The ML-estimated T_m of GdNi0.3Pd0.7 is of order 1360 K.
The ML-estimated T_m of RuO is of order 1783 K.
The ML-estimated T_m of Ca0.7Sr0.3F2 (Fm-3m) is of order 1507 K.
The ML-estimated T_m of AlPtAu is of order 1439 K.
The ML-estimated T_m of CaSb3 is of order 898 K.